Dy$_2$Bi$_2$Se$_3$S$_3$ (space group P2/m, no. 10) by ML-r²SCAN → electronic permittivity 8.7
NaH (100) contacted by WB (001) by ML-r2SCAN+rVV10 with HSE06 band edges (remark: this method failed a lab check) → electron barrier 1.59 eV